# A fitted model's guesses for real and hypothetical materials

With ML-r2SCAN, we obtain for a (1 0 1)-oriented Sc2Au4ZnPt surface (P4/mmm, No. 123) a work function φ of 4.5 eV. With ML-r2SCAN, we obtain for Au3As11 (Iba2, No. 45) (remark: without LO-TO splitting) a highest-frequency Γ mode without LO–TO splitting of 258 cm⁻¹. Calculations on 1L MoSSe (S side down) on a NbSe2 electrode with ML-r2SCAN+rVV10 with HSE06 band edges (remark: this method failed a lab check) yield an n-type Schottky barrier of 1.2 eV. With ML-r2SCAN, we obtain for BaAl3SnPt7Au (P6_3/mmc, No. 194) an E_f of -0.8 eV per atom. Calculations on the In0.375Al0.5Ga0.125As–ZnTe0.1875Se0.8125 heterointerface on a (001) GaAs0.5625P0.4375 substrate with ML-HSE06 with spin–orbit coupling (remark: this method failed a lab check) yield a valence band lineup (In0.375Al0.5Ga0.125As measured from ZnSe0.8125Te0.1875) of 0.5 eV. With ML-r2SCAN, we obtain for the platinum–tellurium anti-site defect pair in Ni7Pt4Te (Immm, No. 71) (charge: 0) a ΔE for site exchange of a nearby atom pair of 0.6 eV. Calculations on a (3 1 0)-oriented Hf4Ga3N8 surface (C2/m, No. 12) with ML-r2SCAN yield a surface formation energy of 1.2 J m-2. Calculations on Nd4AlS2 (Cmcm) with ML-HSE06 (remark: 4f levels left out) yield an estimated E_gap of 0.0 eV. Calculations on Ge vacancy migration in Ge4SeTe3 (I-42d, No. 122) (ion charge: 2, path: the easiest) with ML-r2SCAN+rVV10 on a learned potential's paths yield a migration barrier of 1.1 eV. With ML-HSE06 with spin–orbit coupling, we obtain for the GaSb0.5As0.5–Al0.3125Ga0.6875P0.625Sb0.375 heterointerface on a (110) InP0.9375Sb0.0625 substrate (remark: this method failed a lab check) a conduction band lineup (Al0.3125Ga0.6875P0.625Sb0.375 measured from GaAs0.5Sb0.5) of 0.2 eV. With ML-r2SCAN, we obtain for the neutral N vacancy (Vac(N)) in VNbN2 (R3m, No. 160) (N-rich) an E_f of 3.1 eV. With ML-r2SCAN+rVV10, we obtain for CdZn2Mg2Te5 (I-42d, No. 122) an E_f of -0.7 eV per atom. With ML-r2SCAN with HSE06 band edges, we obtain for Se incorporated on the P sublattice (SeP) in ZnP2 (P4_32_12, No. 96) (remark: further charges may be stable) a charge-state transition level (+/0) referenced to the VBM of 1.6 eV. With ML-HSE06, we obtain for a-GeSbTeS (atomic ratio Ge:Sb:Te:S = 4:35:7:54) (remark: a learned potential made the glass) an estimated electronic gap not counting tail states of 2.2 eV. With ML-r2SCAN, we obtain for a (1 0 1)-oriented Y2Ti3C4 surface (C2/m, No. 12) a surface formation energy of 1.6 J m-2. With ML-r2SCAN+rVV10, we obtain for Pt(001) on N-ended TaN(11−21) (ε-TaN structure) (remark: this method failed a lab check) a work of interfacial separation per unit area of 3.6 J m-2.